Surrogate-model predictions

Calculations on cubic LaSe(100)/hexagonal LiO(10-12) with ML-estimated r²SCAN+rVV10 (remark: this method failed a lab check: work of separation) yield a work per unit area to separate the interface into two free surfaces of 3.99 J m-2.